Estimated by a model fitted to DFT

| Crystal | Case | Functional | Remark | (-1/+1) charge transition level above the VBM [eV] |
|---|---|---|---|---|
| hexagonal boron nitride | As-on-B substitution next to a Se-on-N substitution (As<sub>B</sub>–Se<sub>N</sub>) | estimated HSE06 | shallow levels aren't counted | 3.87 |